ML-DFT-PBEsol predicts that a (01-12)-oriented surface of Pd6Al (space group R-3m, #166) has a vacuum work function of 5.01 eV.
ML-r²SCAN+rVV10 predicts that amorphous Si96Zr4 oxynitride with 28% N (remark: a learned potential made the glass) has a mass density (ρ) of 2.62 g/cm^3.
ML-DFT-r2SCAN gives a (10-12)-oriented surface of PdSn4 (space group P3_121, #152) a vacuum work function of 4.30 eV.
ML-DFT-r2SCAN predicts that CaNbFe10B8 (space group Pbam, #55) has an electrical resistivity at 300 K of 77 μΩ cm.
ML-DD-RSH-CAM gives a Vac_Ga center in InGaS3 (space group Cc, #9) (remark: further charges may be stable) an ε(0/1-) − Ev of 1.48 eV.
ML-r²SCAN+rVV10 predicts that AgSiPS4 (space group P2_1/m, #11) has a conduction-band effective mass of 0.80 mₑ.
ML-r²SCAN with HSE06 band edges gives a F_Se center in HgGa4P4Se (space group R3m, #160) (in the growth that favours it most) (remark: further charges may be stable) an energy of defect formation with the Fermi level at the gap centre of 0.76 eV.
ML-r²SCANh gives ordered Ba0.25Sr0.75TiO3 (space group I4mm, #107) (remark: without LO-TO splitting) a top zone-centre optical mode of 809 1/cm.
ML-DFT-r2SCAN predicts that the crystalline Ta3HfC4–HfSiO4 interface (remark: a learned potential made the glass; this method failed a lab check) has a gate electrode EWF of 4.23 eV.
ML-r²SCAN with hybrid band edges gives amorphous Zn0.6Hf0.4O1.4 on 4H-SiC (remark: a learned potential made the glass; this method failed a lab check) a conduction-edge offset (insulator relative to the semiconductor) of -0.51 eV.
ML-r²SCAN+rVV10 with HSE06 band edges gives Fm-3m Al(100) on Pnma SrHfO3(010) (remark: this method failed a lab check) an n-type Schottky barrier height of 1.48 eV.
ML-DFT-r2SCAN predicts that BaPtSn2 (space group R-3m, #166) has a predicted electronic band gap of 0.00 eV.
ML-r²SCAN+U predicts that the (10-14) surface of Ac2NiMnO6 (space group R-3) (from the bulk band edges) has an ionization potential of 5.98 eV.
ML-DFT-r2SCAN predicts that KCr3Si2O9 (space group P6_3/mmc, #194) has a predicted electronic band gap of 2.65 eV.
ML-DFT-PBEsol gives Zr11Ta12N21 (space group P-3m1) a formation enthalpy of -1.55 eV/atom.
ML-DFT-r2SCAN predicts that amorphous Nb65Pb18Ge11Zr6 oxide (remark: a learned potential made the glass) has a static dielectric constant of 21.1.
ML-r²SCAN+rVV10 with HSE06 band edges predicts that monoclinic ZnV2O6(10-1) deposited on cubic PbSe(100) has a valence band offset (film relative to the substrate) of -3.32 eV.
ML-DFT-r2SCAN predicts that Co3Ni13 (space group Amm2) has an electrical resistivity at 300 K of 2.75 μΩ cm.
ML-r²SCAN+rVV10 predicts that a (10-1)-oriented surface of K2ZrS3 (space group P2_1/m, #11) has a surface energy per unit area of 0.38 J m-2.
ML-r²SCAN+rVV10 with HSE06 band edges gives γ′-Cu3Al(100)/skutterudite IrAs3(100) (remark: this method failed a lab check) an n-type Schottky barrier height of 1.06 eV.
ML-r²SCAN+rVV10 predicts that TiN(001) in contact with LiCl(110) (rock salt type) (remark: this method failed a lab check) has a reversible work per unit area to separate the interface into two free surfaces of 0.47 J m-2.
ML-DFT-r2SCAN gives a (001)-oriented surface of Y4Ga12FeIr2Pt2 (space group I4/mmm, #139) a vacuum work function of 3.76 eV.
ML-DFT-r2SCAN predicts that palladium containing dissolved germanium at 900 kelvin has a grain boundary segregation free energy of -0.58 eV.
ML-r²SCAN+rVV10 gives Cu3Au(111) on SrF2(111) (fluorite structure) (remark: this method failed a lab check) a reversible work per unit area to separate the interface into two free surfaces of 0.46 J m-2.